RaB2S3O13 (space group Pnma)
functional: ML-DFT-r2SCAN
remark: without LO-TO splitting
highest zone-center phonon frequency: 1401 cm-1

β-Al0.5In0.25Ga1.25O3/β-Al0.75In0.25GaO3 on β-Ga2O3(010)
functional: an ML model of a dielectric-dependent hybrid + SOC
remark: this method failed a lab check
electron barrier from the first layer into the second: 0.29 eV

tetragonal CuAlS₂(110) on top of B1 CdO(100)
functional: ML-r²SCAN+rVV10 with HSE06 band edges
valence offset (film less substrate): 1.05 eV

Sr4Hf3O10 (space group I4/mmm)
functional: ML-DFT-r2SCAN
mean lattice thermal conductivity with one isotope of each element at 300 K by the Boltzmann equation in r2SCAN: 2.37 W/(m K)

a-ZrO₂ with a Ta₃Sc metal gate, with 4.5 O/nm² at the interface
functional: ML-DFT-r2SCAN
remark: a learned potential made the glass
unrelaxed work of separation: 3.98 J/m²

LiAlCd₄InAgSe₈ (space group Pmn2₁)
functional: ML-DFT-r2SCAN
shear modulus: 15.1 GPa

NiB₄Mo₈Ru₂ (space group P1)
functional: ML-DFT-r2SCAN
estimated band gap: 0.00 eV

Ca₁₅SnTa₈N₂₄ (space group P1)
functional: ML-HSEsol
estimated band gap: 1.87 eV

O₄Ta(210) surface (space group I4/m)
functional: ML-DFT-r2SCAN
surface energy: 0.35 J/m2

HfAl₂Ni₉ (space group P4/mmm)
functional: ML-DFT-r2SCAN
formation energy: -0.43 eV/atom

DyO (space group Fm-3m), (110) surface
functional: ML-DFT-r2SCAN
work function: 2.61 eV

monolayer BiOBr on Cu(100)
functional: ML-r²SCAN+rVV10 with HSE06 band edges
remark: this method failed a lab check
electron barrier: -0.51 eV